Estimates from a network trained on simulations for real and hypothetical materials.

With ML-r2SCAN with HSE06's shift, we obtain for AsSeS glass (atomic ratio As:Se:S = 7:21:72) (remark: a learned potential made the glass; this method failed a lab check) a predicted Tauc-plot optical bandgap of 2.1 eV.

Calculations on Sc diffusion via vacancies in Sc4C3 [I-43d] (ion charge: 3, path: the easiest) with ML-HSE06 on a learned potential's paths yield a migration energy ΔEm of 0.9 eV.

With ML-DFT-r2SCAN, we obtain for Ga23.3Zn13.3Sn5O58.3 glass (remark: a learned potential made the glass) a static dielectric constant of 12.

Calculations on the Mn4Al3Si4(112) surface [I4/mmm] with ML-DFT-r2SCAN yield a workfunction of 4.4 eV.

Calculations on C14H16CdN2Te6 [P21/c] with ML-r2SCAN+rVV10 yield an elastic shear modulus of 5 GPa.

Calculations on ZnFe2S4 [I-42m] with ML-r2SCAN+D4 yield a predicted band gap Eg of 0.9 eV.

Calculations on SrTb2Te4 [P21/c] with ML-r2SCAN+rVV10 yield a directionally averaged lattice thermal conductivity κl at 300 K for a monoisotopic composition (Peierls–Boltzmann equation, r2SCAN) of 1.1 W/m·K.

With ML-r2SCAN with HSE06's shift, we obtain for MgTeSe glass (atomic ratio Mg:Te:Se = 12:56:32) (remark: a learned potential made the glass; this method failed a lab check) a predicted Tauc-plot optical bandgap of 0.8 eV.

With ML-r2SCAN with HSE06's shift, we obtain for Zn14.7Ti13.6Nb8.5O63.2 glass (remark: a learned potential made the glass; this method failed a lab check) a predicted Tauc-plot optical bandgap of 4.1 eV.

With an ML model of a dielectric-dependent hybrid + SOC, we obtain for the PbHfO3/SrZr0.75Ti0.25O3 heterojunction, strained to KTaO3 (001) (remark: this method failed a lab check) an electron barrier from PbHfO3 into SrZr0.75Ti0.25O3 of 0.7 eV.

Calculations on an In monovacancy in spinel magnesium indium sulfide (in the growth that favours it most) with ML-r2SCAN with HSE06 band edges (remark: further charges may be stable) yield a midgap formation energy of 3.0 eV.

Calculations on Na4Au2BiSb [Amm2] (temperature: 300) with ML-DFT-r2SCAN yield a directionally averaged lattice thermal conductivity κl at 300 K for a monoisotopic composition (Peierls–Boltzmann equation, r2SCAN) of 0.7 W/m·K.

Calculations on a ScPd2Ga/4H-SiC(000-1) Schottky contact with ML-r2SCAN with HSE06 band edges (remark: this method failed a lab check) yield a Schottky barrier height for electrons of 1.5 eV.

With ML-r2SCAN+rVV10, we obtain for the InHfPSe6(1-20) surface [P1] an E_vac − E_VBM of 5.8 eV.

With ML-r2SCAN+rVV10, we obtain for Nb15.7Sn15.1O69.3 glass (remark: a learned potential made the glass) an elastic modulus (E) of 95 GPa.

With an ML model of a learned potential, we obtain for Si29.3Sr6O64.7 glass a mass per unit volume of 2.6 g/cm^3.

With ML-r2SCAN+rVV10 with HSE06 band edges, we obtain for FeSi(100) contacted by YPt3(100) (remark: this method failed a lab check) a Schottky barrier height for electrons of 0.8 eV.

With ML-r2SCAN+U+rVV10, we obtain for FeAgI4 [R-3c] a hole eff. mass of 1.3 mₑ.

With ML-r2SCAN+rVV10, we obtain for BaSbSe glass (atomic ratio Ba:Sb:Se = 18:45:37) (remark: a learned potential made the glass) an elastic modulus (E) of 26 GPa.

With ML-r2SCAN with HSE06 band edges, we obtain for Mn at the Zn position in ZnO (zinc oxide) [Fm-3m] (remark: further charges may be stable) a (0/+) thermodynamic transition level above the valence band edge of 1.9 eV.

With ML-r2SCAN with HSE06 band edges, we obtain for a TaRu/Si(100) Schottky contact, with interfacial N (remark: this method failed a lab check) a Schottky barrier height for electrons of 0.6 eV.

With ML-DFT-r2SCAN, we obtain for a (001)-oriented surface of SrLu2O4 (strontium lutetium oxide) [Pnma] a surface formation energy of 1.2 J m-2.

With ML-r2SCAN+rVV10, we obtain for CdMg2As2 [P-3m1] a predicted band gap Eg of 0.8 eV.

Calculations on Ba3CoTaO7 [P4212] with ML-r2SCAN+U yield a CBM effective mass of 2.7 mₑ.

With ML-DFT-PBEsol, we obtain for Ta7Al2 [P-3m1] a resistivity ρ at 300 K of 65 μΩ·cm.

Calculations on the ordered SnZr0.6Ti0.4O3(010) surface [Cm] with ML-DFT-r2SCAN yield a surface formation energy of 0.9 J m-2.

With ML-r2SCAN+rVV10, we obtain for FePtCl6 [C2/c] a predicted band gap Eg of 0.7 eV.

Calculations on the (110) surface of CrTaO4 [C2/m] with ML-r2SCAN+U+rVV10 yield an E_vac − E_VBM of 6.1 eV.

With ML-DFT-r2SCAN, we obtain for a neutral Al monovacancy in NiAlGe [F-43m] (Al-rich) a defect formation enthalpy ΔHf of 2.5 eV.

Calculations on InGeSe3 [P-31m] with ML-DFT-r2SCAN yield a CBM effective mass of 0.15 mₑ.

With ML-DFT-HSE06, we obtain for Al at the O position in K8Tl3Ta2O6F9 [I4mm] (remark: further charges may be stable) a (-/0) thermodynamic transition level above the valence band edge of 2.4 eV.

With ML-r2SCAN with hybrid band edges, we obtain for the a-Ca0.7Nb0.3O1.45/GaN interface (remark: a learned potential made the glass; this method failed a lab check) an electron barrier from GaN into Ca0.7Nb0.3O1.45 of 1.4 eV.